Estimates, from a fitted model

# ML-estimated fundamental band gap [eV]; ML-estimated formation enthalpy [eV/at.]
Cd3PS4Cl is 2.8, -0.70
Mg0.15Cd0.85Se is 2.1, -0.82
Sr2Ni0.5Zn0.5TeO6 is 3.8, -2.28
GaSb0.03P0.97 is 2.2, -0.50
ZrS1.92P0.08O8 is 5.0, -2.13
CsCuSnS3 is 1.6, -0.81
Eu3P2S8 is 2.3, -1.46
Ba0.99Sr0.01Ho2PdO5 is 2.5, -3.04
BiNO is 1.4, -0.38
Rb2Zn3Se4 is 3.0, -1.09
Sr3Tl2Pb3O9F2 is 2.3, -1.93
P21/c Sr1.6Ca0.4YNbO6 is 3.9, -3.42
CsYSe2.97Te0.03O8 is 4.4, -1.76
Eu2Tc2O7 is 1.2, -2.57
TaYTe2O8 is 3.7, -2.33
TeCoSb is 0.26, -0.26